Values estimated by a neural network for materials that may not exist.

At the ML-r2SCAN level, K₅NbO₅ [C2/c] shows a static ε_r of 7.7.
According to ML-r2SCAN, the (01-15) surface of Ni₃Ag₃Sn₂ [R3m] has a surface energy per unit area of 1.05 J m-2.
At the ML-r²SCAN+rVV10 level, Ag(NH₃)Br [P2₁/m] shows a hole effective mass of 1.77 m_e.
According to ML-r²SCAN, quasi-harmonic to first order, Ni4Cu5 [I4/mmm] has a r²SCAN orientation-averaged coefficient of linear thermal expansion at 300 K of 13.1 10⁻⁶/K.
At the ML-r²SCAN+rVV10 level, C15 YRh₂(111)/rhombohedral CaSnF₆(01-12) (remark: this method failed a lab check) shows an interface separation energy of 3.09 J m-2.
At the ML-r²SCAN+rVV10 level, amorphous S₃₂Te₃₁Ge₂₆Ag₁₁ (remark: a learned potential made the glass) shows a formation energy relative to the pure elements of -0.08 eV/atom.
According to ML-r²SCAN+rVV10 with HSE06 band edges, Bi(0001) on NaCl(001) (rock salt structure) has a φ_Bn of 3.16 eV.
At the ML-r2SCAN level, a neutral O vacancy in CaBeSi2O6 [C2/c] (O-rich) shows a defect formation energy of 5.99 eV.